* 52.7Bi2O3-47.3SrO glass (mol%): ML-r²SCAN+rVV10 (remark: a learned potential made the glass) mass density (ρ) 7.06 g/cc
* 59.4ZnO-21.2In2O3-19.4SnO2 glass (mol%): ML-r²SCAN+rVV10 (remark: a learned potential made the glass) mass density (ρ) 6.35 g/cc
* amorphous Ge59Mg21Hf20 oxide: ML-r²SCAN+rVV10 (remark: a learned potential made the glass) mass density (ρ) 5.25 g/cc
* Ca0.74Si0.26O1.08N0.12 glass: ML-r²SCAN+rVV10 (remark: a learned potential made the glass) mass density (ρ) 2.97 g/cc
* 23.1Ga2O3-16.8B2O3-32.2ZnO-28WO3 glass (mol%): ML-r²SCAN+rVV10 (remark: a learned potential made the glass) mass density (ρ) 4.88 g/cc
* amorphous Ga48K37Si13Ti2 oxide: ML-r²SCAN+rVV10 (remark: a learned potential made the glass) mass density (ρ) 3.52 g/cc
* Ga14Se86 glass: ML-r²SCAN+rVV10 (remark: a learned potential made the glass) mass density (ρ) 4.37 g/cc
* amorphous Si77B23 oxynitride with 32% N: ML-r²SCAN+rVV10 (remark: a learned potential made the glass) mass density (ρ) 2.37 g/cc